Machine-learning estimates, not calculations

ML-estimated HSE06 gives a complex of substitutional Mo on the Ga sublattice and the Ga vacancy in β-Ga2O3 (remark: shallow levels aren't counted) a ε(-1/-2) above the valence band maximum of 2.91 eV. ML-estimated HSE06 predicts that tin on the silicon site paired with a K_i interstitial in alpha-quartz SiO2 (remark: shallow levels aren't counted) has a transition level above valence band (+1/-1) of 4.98 eV. surrogate HSE06 gives C at a site normally held by Al adjacent to a single Na interstitial in α-Al2O3 (remark: shallow levels aren't counted) a transition level above valence band (+2/+1) of 4.33 eV. estimated HSE06 hybrid DFT predicts that the complex formed by a vanadium interstitial defect and the titanium self-interstitial in rutile TiO2 (remark: shallow levels aren't counted) has a (3+/4+) defect level above the top of the valence band of 2.69 eV. ML-estimated HSE06 gives substitutional In on the Hf site with La at a site normally held by Hf as its nearest neighbour in monoclinic HfO2 (remark: shallow levels aren't counted) a thermodynamic charge transition level (0/-2) from the valence band of 1.31 eV. estimated HSE06 gives the Sn-on-B substitution and the Sc_B substitutional defect side by side in h-BN in P63/mmc (remark: shallow levels aren't counted) a E(+1/-1) − E_VBM of 3.35 eV. surrogate HSE06 predicts that the nearest-neighbour configuration of substitutional Si on the Zr site and Ba occupying one Zr site in monoclinic ZrO2 (remark: shallow levels aren't counted) has a E(0/-2) − E_VBM of 1.89 eV. ML-estimated HSE06 gives Y substituting for Ca beside Ti in place of one Ca atom in CaF2 in Fm-3m (remark: shallow levels aren't counted) a thermodynamic +3/+2 level above the valence band of 3.92 eV. ML-HSE06 gives the As_N-Cl_i pair in wurtzite GaN (remark: shallow levels aren't counted) a +1/0 level relative to the VBM of 2.44 eV. ML-HSE06 predicts that a single Si vacancy paired with one Ga atom in place of a host Si atom at nearest-neighbour distance in β-Si3N4 (remark: shallow levels aren't counted) has an energy of the -3/-4 transition above the valence band top of 3.52 eV. ML-predicted HSE06 predicts that a complex of Cd in place of one Be atom and substitutional F on the O sublattice in wurtzite BeO (remark: shallow levels aren't counted) has a +1/-1 level, VBM-referenced of 6.69 eV. ML-HSE06 predicts that B on La's site next to Si on La's site in rhombohedral LaAlO3 (remark: shallow levels aren't counted) has a -1/-3 level, VBM-referenced of 4.66 eV. estimated HSE06 predicts that C on the La sublattice next to the Sr-on-La substitution in A-La2O3 (remark: shallow levels aren't counted) has a +2/+1 thermodynamic level (from VBM) of 0.71 eV. ML-HSE06 predicts that a Li atom at an interstitial site beside the Al vacancy in wurtzite AlN in P63mc (remark: shallow levels aren't counted) has a ε(-1/-2) above the valence band maximum of 2.16 eV. ML-HSE06 predicts that P occupying one O site next to an extra Cl atom between lattice sites in bixbyite In2O3 in Ia-3 (remark: shallow levels aren't counted) has a (+4/+2) level measured from the valence band maximum of 1.31 eV. ML-estimated HSE06 predicts that Se on the C site next to Zr in place of one C atom in cubic diamond (C) (remark: shallow levels aren't counted) has a +2/+1 ionization level above the VBM of 2.51 eV.